# Learned estimates of DFT results for materials that may not exist (not first-principles results)

Ba4Bi3As8PdRu4 (I-4m2); ML-r2SCAN meta-GGA; real part of the relative permittivity at 633 nm 3.6
VPd$_5$Pt$_6$ (C2); ML-r2SCAN meta-GGA; real part of the relative permittivity at 633 nm -23.7